# ML estimates for known or invented materials (not first-principles results)

When cubic RuSi(100) grown on tetragonal CsAgO(101) is calculated with ML-r²SCAN+rVV10 (remark: this method failed a lab check), the separation work is 1.34 J/m2.
When I in Co at 650 K is calculated with ML-r²SCAN, the segregation free energy at grain boundaries (ΔF_seg) is -1.27 eV.
We ran ML-r²SCAN+rVV10 on rhombohedral LiCoO2(10-14) grown on orthorhombic CsO(010) (remark: this method failed a lab check) and found that its separation work is 0.74 J/m2.
When the (001) surface of TlGaAl2Sb4 (P-42m) is calculated with ML-r²SCAN+rVV10, the E_surf is 0.66 J/m2.
When Ba3Al11Ir8 (I4/mmm) is calculated with ML-r²SCAN, the modulus of elasticity in shear is 48.3 GPa.
We ran ML-r²SCAN+rVV10 on bilayer WS2 (remark: this method failed a lab check) and found that its interfacial work of separation is 0.344 J/m2.
When amorphous Ge37Zr30Te33 is calculated with ML-r²SCAN+rVV10 (remark: a learned potential made the glass), the material density is 5.85 g/cm3.
We ran ML-r²SCAN with HSE06's shift on amorphous Si0.91Na0.09O1.87 (remark: a learned potential made the glass; this method failed a lab check) and found that its predicted Tauc gap is 7.42 eV.
We ran ML-r²SCAN+rVV10 on Na5AgBiPSe3S4 (#1) and found that its ΔHf is -0.87 eV per atom.
When the aluminum scandium nitride AlSc2N3 (#36) is calculated with ML-r²SCAN, the hole effective mass mh* is 1.09 m₀.
When Al on C's site in Be2C (Fm-3m) is calculated with ML-HSE (remark: further charges may be stable), the (−/0) level relative to the valence band maximum is 1.38 eV.
When the matlockite-type CaHBr(001)/sulvanite-type Cu3VSe4(110) interface, fit 2 is calculated with ML-r²SCAN+rVV10 with HSE06 band edges, the hole barrier from CaHBr into Cu3VSe4 is -2.70 eV.